Within ML-r²SCAN, Li₃MnN₃Na in R3̄, #148 is found to have a ΔHf of -0.53 eV atom⁻¹. Within ML-r²SCAN, the (001) face of CaC₅H₂O₄N₂·H₂O in P2₁/c, #14 (from the bulk band edges) is found to have an ionization potential of 6.86 eV. Within ML-r²SCAN+rVV10 with HSE06 band edges, a Cu (111) coating on matlockite-type LaOBr (001) is found to have a ΦBn of 1.54 eV. Within ML-r²SCAN, the (13-1) surface of La3Cu2Ag4 in C2/m is found to have an E_vac − EF of 3.15 eV. the Cu(Ba) alloy at 850 K was studied in ML-r²SCAN, where its ΔG_seg at grain boundaries equals -2.26 eV. SeTa₂ in P4/nmm, #129 was studied in ML-optB86b-vdW, where its estimated Eg equals 0.00 eV. BaGa₂Si₂ in Cmcm, #63 was studied in ML-r²SCAN, where its estimated Eg equals 0.00 eV. double-layer NbRuTe₄ was studied in ML-r²SCAN+rVV10 (remark: this method failed a lab check), where its energy per unit area required to separate the layers equals 0.372 J m-2. The (001) surface of Ca2CoNi2N2 in Cmce was studied in ML-r²SCAN, where its E_vac − EF equals 2.24 eV. double-layer AgBiP₂S₆ was studied in ML-r²SCAN+rVV10 (remark: this method failed a lab check), where its energy per unit area required to separate the layers equals 0.267 J m-2. Within ML-HSE06+D3, AgBiSSe₇ in P3̄m1, #164 is found to have an estimated Eg of 0.50 eV. Within ML-r²SCAN, Sr12Sc4Ge2PdN2 in P4mm is found to have an estimated Eg of 0.00 eV.